Surrogate-model predictions

V_C-mediated Hf_C diffusion in 4H-CSi (q=-2) was studied in ML-estimated DFT (r2SCAN), where its migration barrier equals 4.3 eV.

Cl migration by the vacancy mechanism in ZrO2 in P42/nmc (tetragonal, on O's site, paired with a vacancy of O, charge +3) was studied in ML-estimated DFT (r2SCAN), where its migration barrier equals 1.33 eV.

Fe migration by the interstitial mechanism in HfO2 in Pca21 (polar orthorhombic, charge +1) was studied in ML-hybrid DFT (HSE06), where its migration barrier equals 2.13 eV.